Surrogate-model predictions

film of P63/mmc LaSeF(0001) on I4/mmm Ba4As2O(110) by surrogate r2SCAN+rVV10 => ideal work of separation (W_sep) 1.23 J/m2
film of Fm-3m ScS(100) on P63/mmc Hf(10-10) by surrogate r2SCAN+rVV10 => ideal work of separation (W_sep) 1.95 J/m2
film of Fm-3m Au(111) on F-43m ScAuSn(110) by surrogate r2SCAN+rVV10 (remark: this method failed a lab check: work of separation) => ideal work of separation (W_sep) 2.48 J/m2
Pmn21 Ag3PS4(010) on R-3m Bi2Te2Se(0001) by surrogate r2SCAN+rVV10 => ideal work of separation (W_sep) 0.28 J/m2
V(110) on TiO2(001) (brookite structure) by surrogate r2SCAN+rVV10 (remark: this method failed a lab check: a work of adhesion's change between two substrates) => separation work 2.86 J/m2
Fd-3m ZnCr2O4(110) on Pnma LaYO3(100) by surrogate r2SCAN+rVV10 => ideal work of separation (W_sep) 2.66 J/m2
P42/mnm RuO2(110) on P4/mmm K2PdCl4(001) by surrogate r2SCAN+rVV10 (remark: this method failed a lab check: work of separation) => ideal work of separation (W_sep) 0.32 J/m2
film of Fm-3m BaO(100) on Pnma ThS2(100) by surrogate r2SCAN+rVV10 => ideal work of separation (W_sep) 0.42 J/m2
film of Pm-3m TbMg(110) on Pm-3m NbRh3(100) by surrogate r2SCAN+rVV10 => ideal work of separation (W_sep) 4.1 J/m2
Cmcm NiB(110) on P-6m2 LiPd(10-11) by surrogate r2SCAN+rVV10 => ideal work of separation (W_sep) 2.7 J/m2
film of Fm-3m NaBr(110) on P4mm BaTiO3(110) by surrogate r2SCAN+rVV10 => ideal work of separation (W_sep) 0.88 J/m2
film of Pm-3m LaZn(111) on P-3m1 MgBe2N2(0001) by surrogate r2SCAN+rVV10 (remark: this method failed a lab check: work of separation) => ideal work of separation (W_sep) 0.89 J/m2
film of Im-3m Na(110) on Pm-3m CsPbF3(110) by surrogate r2SCAN+rVV10 (remark: this method failed a lab check: work of separation) => ideal work of separation (W_sep) 0.42 J/m2
Au(111) on a NiSi2(111) substrate by surrogate r2SCAN+rVV10 (remark: this method has passed no lab check, and failed one on pairs that react) => separation work 2.3 J/m2
film of I4/mmm TiGa3(112) on P63mc GaN(10-10) by surrogate r2SCAN+rVV10 (remark: this method failed a lab check: work of separation) => ideal work of separation (W_sep) 2.26 J/m2
film of P4/mmm CoPt(001) on Cmc21 Rb2Se3(110) by surrogate r2SCAN+rVV10 (remark: this method failed a lab check: work of separation) => ideal work of separation (W_sep) 1.7 J/m2
film of P63/mcm Ti5Si3(10-10) on Cmcm HfGe2(001) by surrogate r2SCAN+rVV10 => ideal work of separation (W_sep) 3.71 J/m2
film of R-3 Ba2BiSbO6(01-12) on Fdd2 Sr3As4(110) by surrogate r2SCAN+rVV10 => ideal work of separation (W_sep) 1.09 J/m2
film of Cmcm CaAg(001) on Fd-3m Si(100) by surrogate r2SCAN+rVV10 (remark: this method failed a lab check: work of separation) => ideal work of separation (W_sep) 2.31 J/m2
La(111) on a Ni2B(112) substrate by surrogate r2SCAN+rVV10 (remark: this method has passed no lab check, and failed one on pairs that react) => separation work 3.6 J/m2
film of Pm-3n Nb3Ge(100) on Pm-3m NiAl(110) by surrogate r2SCAN+rVV10 => ideal work of separation (W_sep) 3.29 J/m2
Pmn21 WTe2(001) on I4/mcm W5Si3(110) by surrogate r2SCAN+rVV10 => ideal work of separation (W_sep) 1.14 J/m2
film of Fm-3m Ca(110) on F-43m SiC(110) by surrogate r2SCAN+rVV10 (remark: this method failed a lab check: work of separation) => ideal work of separation (W_sep) 2.09 J/m2
film of Fm-3m PtIn2(110) on Fm-3m ErSb(100) by surrogate r2SCAN+rVV10 => ideal work of separation (W_sep) 1.26 J/m2